A machine-learned model estimated all of the following values to approximate the stated functional; they are not calculations or measurements. Some random noise has been added.

The entry for the Zn interstitial trapped by the C3V complex in Si (Fd-3m) records the ML-estimated HSE06 incremental binding energy (separate cluster and interstitial minus the combined complex, all neutral) as 5.06 eV.
The ML-estimated HSE06 number for the binding energy (neutral pair relative to its separate neutral parts, positive if bound) of As at a site normally held by Ge paired with interstitial Cr at nearest-neighbour distance in germanium is 0.70 eV.
In ML-estimated HSE06, the defect-defect binding energy associated with the Cd_Ge substitutional defect and F at an interstitial site on neighbouring sites in SiGe (remark: all defects neutral) is about 1.1 eV.
In this work, the dopant segregation energy (best interface site relative to the semiconductor interior, negative if the interface is preferred) for Cl at an interstitial site where VSi2 (CrSi2 type) meets Si(110) (remark: an idealized interface) at the ML-estimated r2SCAN level is -3.1 eV.
Our ML-estimated r2SCAN estimate of the relaxed separation energy per unit area for the interface between Sn(100) and matlockite-type LaOBr(001) containing Al at a coverage of 0.25 ML (remark: not checked against measurements) is about 0.01 J/m².
We report the ML-estimated r2SCAN bulk-to-interface segregation energy for an extra Mo atom between lattice sites at the buried interface of amorphous Si0.9Ge0.1O2-covered Si(001) (remark: an idealized interface; a learned potential made the glass) as about -0.8 eV.
Method: ML-estimated r2SCAN; property: relaxed separation work; structure: Nb(110) bonded to La2O3(0001) (A-type sesquioxide structure) with 2.1e14 Al atoms per square centimetre in between (remark: not checked against measurements); value: 1.2 J/m2.
For the first-neighbour pair formed by one P atom in place of a host F atom and interstitial Au in CaF2 (Fm-3m), the ML-estimated HSE06 pair binding energy (energy of the isolated neutral defects minus that of the neutral pair) is 2.1 eV.
Estimated binding energy of the added interstitial for a complex of one vacancy and three Sn on adjoining lattice sites in Si with interstitial Pd attached (remark: all defects neutral) (ML-estimated HSE06): about 2.1 eV.
Property: defect-pair binding energy; system: a substitutional Cd atom paired with Zn at an interstitial site at nearest-neighbour distance in Si (remark: all defects neutral); ML-estimated HSE06 value: about 2.3 eV.
In the case of a layer of La(111) on a substrate of PdSi(011) (MnP structure) with O impurities at 4.3e14 cm⁻² sandwiched between them (remark: this method has passed no lab check, and failed one on pairs that react), the work of separation after relaxation from ML-estimated r2SCAN+rVV10 is 2.7 J/m2.
As for a defect pair in germanium with substitutional Mg next to substitutional Y, the binding energy (neutral pair relative to its separate neutral parts, positive if bound) with ML-estimated HSE06 comes out at 2.18 eV.
The short answer is that the ML-estimated r2SCAN work of separation (relaxed, with the impurity staying on whichever surface gives the lower energy) for Ir(001) on rhenium trioxide-type ReO3(110) with 2.5 atoms of Zr per square nanometre between them (remark: not checked against measurements) is 1.56 J/m2.
Estimated relaxed separation energy per unit area for an overlayer of Sc(0001) on VB(111) (CrB structure) with F at an areal density of 6.9 nm^-2 at the buried interface (remark: this method has passed no lab check, and failed one on pairs that react) (ML-estimated r2SCAN+rVV10): about 2.86 J/m².
As for the Ni(001)/TaN(001) (rock salt structure) junction incorporating C impurities at 4.2e14 cm⁻² (remark: this method has passed no lab check, and failed one on pairs that react), the relaxed work of adhesion with ML-estimated r2SCAN+rVV10 comes out at 3.2 J/m2.
If ML-estimated HSE06 is used for Na at an interstitial site next to an extra Pt atom between lattice sites in germanium, the resulting neutral-pair binding energy (positive when the pair is more stable than its separate neutral parts) is about 1.3 eV.
